Estimates for ideal, clean interfaces

Q: What does ML-estimated r2SCAN+rVV10 give for I4/mcm Co2B(211) on Fm-3m HfN(100)?
A: The work of separation per unit area is 3.5 J m⁻².

Task: estimate the ML-estimated r2SCAN+rVV10 result for tetragonal CuAlS2(110) on top of rhombohedral RbNdS2(10-14).
Answer: work of separation per unit area 0.58 J m⁻²

Q: What does ML-estimated r2SCAN+rVV10 give for P63/mmc Ti3Al(10-10) on P42/mnm TiO2(100) (remark: this method failed a lab check: work of separation)?
A: The work of separation per unit area is 3.35 J m⁻².

Task: estimate the ML-estimated r2SCAN+rVV10 result for hexagonal Ti2AlC(0001) on top of hexagonal Na3Sb(10-10) (remark: this method failed a lab check: work of separation).
Answer: work of separation per unit area 1.3 J m⁻²

Task: estimate the ML-estimated r2SCAN+rVV10 result for tetragonal Nb3B2(100) on top of orthorhombic Ca3SiO(001) (remark: this method failed a lab check: work of separation).
Answer: work of separation per unit area 1.52 J m⁻²

Task: estimate the ML-estimated r2SCAN+rVV10 result for R-3m RbSmO2(10-14) on Cmcm DyCl3(010).
Answer: work of separation per unit area 0.84 J m⁻²

Q: What does ML-estimated r2SCAN+rVV10 give for Pm-3m CsAu(110) on Pnnm RuSb2(010)?
A: The work of separation per unit area is 0.83 J m⁻².

Task: estimate the ML-estimated r2SCAN+rVV10 result for orthorhombic SrSnO3(001) on top of cubic SrCl2(110).
Answer: work of separation per unit area 0.69 J m⁻²

Task: estimate the ML-estimated r2SCAN+rVV10 result for orthorhombic V6Si5(011) on top of body-centered cubic Na(110).
Answer: work of separation per unit area 1.15 J m⁻²

Q: What does ML-estimated r2SCAN+rVV10 give for tetragonal NbRu(101) on top of body-centered cubic Ta(110)?
A: The work of separation per unit area is 5.01 J m⁻².

Task: estimate the ML-estimated r2SCAN+rVV10 result for pyrite CuS2(110) on top of L12 ThRh3(110).
Answer: work of separation per unit area 3.26 J m⁻²

Q: What does ML-estimated r2SCAN+rVV10 give for face-centered cubic Al(100) on top of cubic CdSe(100) (remark: this method failed a lab check: work of separation)?
A: The work of separation per unit area is 0.72 J m⁻².

Task: estimate the ML-estimated r2SCAN+rVV10 result for P63/mmc Re(0001) on R-3c RhF3(01-12) (remark: this method failed a lab check: work of separation).
Answer: work of separation per unit area 2.13 J m⁻²

Q: What does ML-estimated r2SCAN+rVV10 give for hexagonal Tc(10-10) on top of monoclinic NbAs2(20-1)?
A: The work of separation per unit area is 3.56 J m⁻².

Q: What does ML-estimated r2SCAN+rVV10 give for Ag(001) bonded to CrB-structured NbB(111) (remark: this method has passed no lab check, and failed one on pairs that react)?
A: The interface separation energy is 2.64 J m⁻².

Task: estimate the ML-estimated r2SCAN+rVV10 result for Pm-3n V3Si(110) on Cmcm Nb2B3(010).
Answer: work of separation per unit area 4.75 J m⁻²

Q: What does ML-estimated r2SCAN+rVV10 give for CuAu(101) bonded to Fe2P-structured Pd2Si(10−11) (remark: this method has passed no lab check, and failed one on pairs that react)?
A: The interface separation energy is 2.37 J m⁻².

Q: What does ML-estimated r2SCAN+rVV10 give for Cu3Au-type HfIr3(100) on top of hexagonal Hf5Al3N(10-10)?
A: The work of separation per unit area is 6.1 J m⁻².

Q: What does ML-estimated r2SCAN+rVV10 give for tetragonal Ir3Si(001) on top of tetragonal AlGaAs2(001) [zincblende (100)] (remark: this method failed a lab check: work of separation)?
A: The work of separation per unit area is 2.46 J m⁻².

Task: estimate the ML-estimated r2SCAN+rVV10 result for Pt(111) bonded to berlinite-structured AlPO4(10−12) (remark: this method failed a lab check: a work of adhesion's change between two substrates).
Answer: interface separation energy 0.72 J m⁻²

Q: What does ML-estimated r2SCAN+rVV10 give for monoclinic TaS3(10-1) on top of cubic MgPd(110)?
A: The work of separation per unit area is 0.91 J m⁻².

Q: What does ML-estimated r2SCAN+rVV10 give for Pt(111) bonded to K-terminated cubic perovskite-structured KMgF3(001) (remark: this method failed a lab check: a work of adhesion's change between two substrates)?
A: The interface separation energy is 0.38 J m⁻².

Q: What does ML-estimated r2SCAN+rVV10 give for orthorhombic Sr2Si(010) on top of α-BaCu2Se2(001)?
A: The work of separation per unit area is 2.29 J m⁻².

Q: What does ML-estimated r2SCAN+rVV10 give for K(110) on SnO2-ended BaSnO3(001) (cubic perovskite structure) (remark: this method failed a lab check: a work of adhesion's change between two substrates)?
A: The interface separation energy is 1.71 J m⁻².